amorphous Si68Al21Y11 oxide; ML-r2SCAN with HSE06's shift (remark: a learned potential made the glass; this method failed a lab check); estimated Tauc band gap: 6.65 eV
glassy Al2O3-B2O3-SrO-GeO2 (28.6 mol% SrO, 18.3 mol% B2O3 and 12.7 mol% GeO2, balance Al2O3); ML-r2SCAN with HSE06's shift (remark: a learned potential made the glass; this method failed a lab check); estimated Tauc band gap: 5.54 eV
glassy Ge53Si27Se20; ML-r2SCAN with HSE06's shift (remark: a learned potential made the glass; this method failed a lab check); estimated Tauc band gap: 0.79 eV
glassy Al2O3-BaO (36.1 mol% BaO, balance Al2O3); ML-r2SCAN with HSE06's shift (remark: a learned potential made the glass; this method failed a lab check); estimated Tauc band gap: 5.54 eV
glassy Al0.75Mg0.17P0.08O0.72N0.52; ML-r2SCAN with HSE06's shift (remark: a learned potential made the glass; this method failed a lab check); estimated Tauc band gap: 4.33 eV
glassy HfO2/SiO2/La2O3-doped WO3 (18.3 mol% HfO2, 5.1 mol% SiO2 and 1.5 mol% La2O3); ML-r2SCAN with HSE06's shift (remark: a learned potential made the glass; this method failed a lab check); estimated Tauc band gap: 4.15 eV
glassy Sn0.6Ge0.4; ML-r2SCAN with HSE06's shift (remark: a learned potential made the glass; this method failed a lab check); estimated Tauc band gap: 0.27 eV
amorphous Sn52Al30Si10In8 oxide; ML-r2SCAN with HSE06's shift (remark: a learned potential made the glass; this method failed a lab check); estimated Tauc band gap: 2.97 eV
glassy TeO2-Nb2O5-TiO2-Al2O3 (18.3 mol% TiO2, 11.4 mol% Nb2O5 and 2.9 mol% Al2O3, balance TeO2); ML-r2SCAN with HSE06's shift (remark: a learned potential made the glass; this method failed a lab check); estimated Tauc band gap: 3.63 eV
glassy GeO2-HfO2-ZnO (34 mol% HfO2 and 27 mol% ZnO, balance GeO2); ML-r2SCAN with HSE06's shift (remark: a learned potential made the glass; this method failed a lab check); estimated Tauc band gap: 4.45 eV
glassy Ge49Sb33Se18; ML-r2SCAN with HSE06's shift (remark: a learned potential made the glass; this method failed a lab check); estimated Tauc band gap: 0.27 eV
glassy W0.53Si0.34Zr0.13O1.01N1.01; ML-r2SCAN with HSE06's shift (remark: a learned potential made the glass; this method failed a lab check); estimated Tauc band gap: 3.14 eV
amorphous Ge oxynitride with 8% N; ML-r2SCAN with HSE06's shift (remark: a learned potential made the glass; this method failed a lab check); estimated Tauc band gap: 4.32 eV
glassy Si0.64Ca0.36O1.09N0.36; ML-r2SCAN with HSE06's shift (remark: a learned potential made the glass; this method failed a lab check); estimated Tauc band gap: 5.47 eV
glassy La59Sb20Ge13Se8; ML-r2SCAN with HSE06's shift (remark: a learned potential made the glass; this method failed a lab check); estimated Tauc band gap: 2.08 eV
glassy Sn0.84Ge0.08Si0.08O2; ML-r2SCAN with HSE06's shift (remark: a learned potential made the glass; this method failed a lab check); estimated Tauc band gap: 2.42 eV
glassy Ta2O5-SnO2-BaO-HfO2 (20.6 mol% SnO2, 19.1 mol% BaO and 13.2 mol% HfO2, balance Ta2O5); ML-r2SCAN with HSE06's shift (remark: a learned potential made the glass; this method failed a lab check); estimated Tauc band gap: 4.69 eV
amorphous Zr77La23 oxide; ML-r2SCAN with HSE06's shift (remark: a learned potential made the glass; this method failed a lab check); estimated Tauc band gap: 5.16 eV
glassy Zr0.55Al0.24Si0.21O1.19N0.46; ML-r2SCAN with HSE06's shift (remark: a learned potential made the glass; this method failed a lab check); estimated Tauc band gap: 3.82 eV
glassy BaO-doped ZrO2 (18 mol% BaO); ML-r2SCAN with HSE06's shift (remark: a learned potential made the glass; this method failed a lab check); estimated Tauc band gap: 5.20 eV
amorphous Si34In5Te61; ML-r2SCAN with HSE06's shift (remark: a learned potential made the glass; this method failed a lab check); estimated Tauc band gap: 1.20 eV
glassy Te73Se17Ge10; ML-r2SCAN with HSE06's shift (remark: a learned potential made the glass; this method failed a lab check); estimated Tauc band gap: 0.65 eV
glassy S65Si25In10; ML-r2SCAN with HSE06's shift (remark: a learned potential made the glass; this method failed a lab check); estimated Tauc band gap: 2.68 eV
glassy HfO2-TeO2-La2O3 (46.1 mol% TeO2 and 4.7 mol% La2O3, balance HfO2); ML-r2SCAN with HSE06's shift (remark: a learned potential made the glass; this method failed a lab check); estimated Tauc band gap: 3.94 eV
glassy Nb2O5-Al2O3-GeO2-TiO2 (25.6 mol% GeO2, 24.1 mol% TiO2 and 13.5 mol% Al2O3, balance Nb2O5); ML-r2SCAN with HSE06's shift (remark: a learned potential made the glass; this method failed a lab check); estimated Tauc band gap: 4.27 eV
glassy B2O3/ZrO2/Al2O3-doped GeO2 (14.8 mol% B2O3, 5.9 mol% ZrO2 and 3.6 mol% Al2O3); ML-r2SCAN with HSE06's shift (remark: a learned potential made the glass; this method failed a lab check); estimated Tauc band gap: 5.31 eV
amorphous Sn61Al39 oxide; ML-r2SCAN with HSE06's shift (remark: a learned potential made the glass; this method failed a lab check); estimated Tauc band gap: 2.86 eV
amorphous Sr76Si24 oxide; ML-r2SCAN with HSE06's shift (remark: a learned potential made the glass; this method failed a lab check); estimated Tauc band gap: 4.65 eV
glassy Ge45S31Sb24; ML-r2SCAN with HSE06's shift (remark: a learned potential made the glass; this method failed a lab check); estimated Tauc band gap: 0.42 eV
glassy Ge52Te48; ML-r2SCAN with HSE06's shift (remark: a learned potential made the glass; this method failed a lab check); estimated Tauc band gap: 0.34 eV
glassy Se39Sb29Hf28S4; ML-r2SCAN with HSE06's shift (remark: a learned potential made the glass; this method failed a lab check); estimated Tauc band gap: 1.48 eV
glassy Al2O3-ZrO2 (29.1 mol% ZrO2, balance Al2O3); ML-r2SCAN with HSE06's shift (remark: a learned potential made the glass; this method failed a lab check); estimated Tauc band gap: 5.61 eV